Estimated by a model fitted to DFT

Y2O3 (space group Ia-3), Ti migration by the interstitial mechanism, bixbyite, charge +1; ML-predicted r2SCAN; long-range migration barrier: 1.97 eV
ferroelectric orthorhombic HfO2, manganese atom at an interstitial site beside scandium at a hafnium site; estimated HSE06; complex binding energy with E_F at the conduction band's bottom: -0.12 eV